ML estimates (not simulated directly):

Task: estimate the ML-r2SCAN+rVV10 result for glassy aluminum titanium silicon barium oxynitride (Ti/(Al+Ti+Si+Ba) = 0.17, Si/(Al+Ti+Si+Ba) = 0.13, Ba/(Al+Ti+Si+Ba) = 0.08, N/(N+O) = 0.48) (remark: a learned potential made the glass).
Answer: average cation CN 4.62

Q: What does ML-r2SCAN+rVV10 give for glassy lanthanum silicon aluminum oxynitride (Si/(La+Si+Al) = 0.33, Al/(La+Si+Al) = 0.25, N/(N+O) = 0.58) (remark: a learned potential made the glass)?
A: The average cation CN is 5.10.

Q: What does ML-r2SCAN+rVV10 give for amorphous Si65Y30Al5 oxynitride with 23% N (remark: a learned potential made the glass)?
A: The average cation CN is 4.74.

Task: estimate the ML-r2SCAN+rVV10 result for glassy Al0.82Sr0.18O1.41 (remark: a learned potential made the glass).
Answer: average cation CN 4.83

Task: estimate the ML-r2SCAN+rVV10 result for amorphous In48Sn33Zr19 oxide (remark: a learned potential made the glass).
Answer: average cation CN 5.88

Task: estimate the ML-r2SCAN+rVV10 result for glassy Zr0.51La0.3Al0.17Ta0.02O1.77 (remark: a learned potential made the glass).
Answer: average cation CN 6.28

Task: estimate the ML-r2SCAN+rVV10 result for glassy La0.82Sn0.18O1.59 (remark: a learned potential made the glass).
Answer: average cation CN 6.26

Task: estimate the ML-r2SCAN+rVV10 result for glassy hafnium aluminum zirconium oxynitride (Al/(Hf+Al+Zr) = 0.27, Zr/(Hf+Al+Zr) = 0.11, N/(N+O) = 0.31) (remark: a learned potential made the glass).
Answer: average cation CN 5.63

Task: estimate the ML-r2SCAN+rVV10 result for amorphous Al68Ta18N14 oxide (remark: a learned potential made the glass).
Answer: average cation CN 4.79

Task: estimate the ML-r2SCAN+rVV10 result for glassy Mg0.46Si0.28B0.26O1.41 (remark: a learned potential made the glass).
Answer: average cation CN 4.17

Task: estimate the ML-r2SCAN+rVV10 result for glassy Si0.8Sn0.13W0.07O2.07 (remark: a learned potential made the glass).
Answer: average cation CN 4.22

Task: estimate the ML-r2SCAN+rVV10 result for amorphous Mn96Hf4 oxide (remark: a learned potential made the glass).
Answer: average cation CN 4.72